These calculated values have been blurred a little, so none is exact.

In the approximate HSE06 description of a defect pair of fluorine in an interstitial position and iron substituting for gallium (F_i–Fe_Ga) in wurtzite GaN (remark: Fe_Ga–F_i can rearrange into a lower defect; F_i can rearrange into a lower defect), the binding energy (positive if they attract) (Fe_Ga(0) + F_i(0) → Fe_Ga–F_i(0)) is about 0.33 eV.
For iridium-vacancy-assisted migration of iridium-site platinum in fcc Ir, the migration barrier (in all three dimensions) at the approximate r2SCAN level of theory is about 2.69 eV.
The entry for Be on Ga's site next to Hf on Ga's site in β-Ga2O3 (C2/m) records the approximate HSE06 binding energy (positive if they attract) (Fermi level at mid-gap) as 0.74 eV.
The electron barrier that approximate r²SCAN+rVV10 with HSE06 band edges assigns to P4/mmm PdHg(111) on Fm-3m CaO(100) (remark: this method failed a lab check: a barrier's change between two metals on one substrate) is 2.9 eV.
When monolayer GeS on Pt3Sn(111) (remark: the sheet didn't stay whole) is treated with approximate r²SCAN+rVV10, the unrelaxed work of separation is about 2.21 J/m².
The entry for H in W at 700 K records the approximate r2SCAN free energy of segregation to grain boundaries as about -0.9 eV.
The energy relative to the main interface site (in place of Ga, in the interior of Al0.25Ga0.75As) obtained with approximate r2SCAN for indium sitting on aluminum or gallium sites where the Al0.25Ga0.75As layer meets the underlying GaAs(001) (sheet concentration of 1.56×10¹⁴ atoms/cm²) is about -0.05 eV.
Approximate HSE06 puts the binding energy (positive if they attract) (Sb_Si(+1) + Se_Si(0) + e⁻ → Sb_Si–Se_Si(0)) for Sb on Si's site next to Se on Si's site in diamond cubic Si (Fd-3m) at about 0.94 eV.
The approximate r2SCAN data give the segregation energy (from the interior of GaN) for Cd in place of Ga or In at the interface of In0.25Ga0.75N on GaN(0001) (2.85×10¹⁴ per cm²) (remark: a nearly equal site gives another shift) as -0.14 eV.
We consider zircon-type TbAsO4(100)/post-perovskite CaPtO3(010) (remark: 4f levels left out), for which the approximate r²SCAN+rVV10 with HSE06 band edges valence offset (film less substrate) is about -4.6 eV.
